Estimates, from a fitted model

For each compound: ML-estimated formation energy [eV per atom]; ML-estimated compression modulus [GPa]; ML-estimated volume per atom [Å³]
Te2Sn is -0.21, 29, 31
AsO3 is -1.2, 51, 13.0
Ti4Br is -0.49, 100, 17.9
LiLaSe2 is -2.0, 44, 25
Ag12As4S13 is -0.16, 29, 21
SrNb2SO9 is -2.6, 65, 14.1
SeO4 is -0.20, 10, 16.2
MoFe is 0.02, 250, 13.2
TiBeO3 is -3.2, 190, 9.2
Ga2Tl [P63/mmc, hexagonal] is 0.02, 47, 22
K3WN3 is -0.54, 38, 20
AgH3F4 is -1.5, 25, 10.9
MgH6WO7 is -1.6, 45, 9.4
CsYF4 is -4.0, 42, 18.5
Ni2Pt is -0.09, 220, 12.5
Cd(HS)2 [P-3m1] is -0.40, 19, 17.8
MnRh3 is -0.20, 210, 13.7
SmFeS3 is -1.5, 80, 19.4
CoI3 [P63/mcm, hexagonal] is -0.27, 14, 34
Ti3Co is -0.23, 130, 15.2
K0.7Cu0.3B5.67 is -0.17, 140, 9.9
Mn0.94Co0.06Hg is -0.02, 75, 17.8
RbEu3Br10 is -2.0, 20, 32
MnO3Pb is -1.6, 90, 12.1
Rb4Ce2Cr6O23 is -2.2, 34, 16.9
Cs2NaSbBr6 is -1.5, 16, 37
CsCuF6Ga [P21/c] is -2.7, 35, 15.2
Ho2Mg2Ag2NF9 is -3.1, 90, 13.2
Co2MoSe2I4Cl12 is -0.63, 12, 29
CsKO is -1.3, 25, 26
Ir0.12Rh2.88N1.95 is 0.07, 250, 11.0
Cs2SiH6 is -0.24, 12, 18.3